{"compound": "LuYMgSnO6", "space_group": "P21", "system": "(102) surface, from the bulk band edges", "method": "ML-r²SCAN", "ionization potential (IP) [eV]": 6.73}
{"compound": "C4H5KO6", "space_group": "P-1", "method": "ML-r²SCAN and r²SCAN+rVV10", "static relative permittivity": 4.45}
{"compound": "BeCuSe₂", "space_group": "R3m", "method": "ML-r²SCAN", "shear elastic modulus [GPa]": 22.9}
{"compound": "ZrNaK₃O₄", "space_group": "P2₁/c", "system": "(010) surface, from the bulk band edges", "method": "ML-HSE06", "ionization potential (IP) [eV]": 4.54}
{"compound": "Zr3Ru on amorphous Al2O3", "method": "ML-r²SCAN", "remark": "a learned potential made the glass", "work of adhesion Wad for rigid separation [J m-2]": 3.35}
{"compound": "ThRh₃(100) grown on CuGaS₂(101)", "method": "ML-r²SCAN+rVV10", "remark": "this method failed a lab check", "interfacial work of separation [J m-2]": 2.44}
{"compound": "Ag₂La₅", "space_group": "C2/c", "method": "ML-r²SCAN", "bulk elastic modulus [GPa]": 34.4}
{"compound": "MgBr₂(0001) grown on cubic C(111), coincidence cell 2", "method": "ML-r²SCAN+rVV10", "remark": "this method failed a lab check", "interfacial work of separation [J m-2]": 0.36}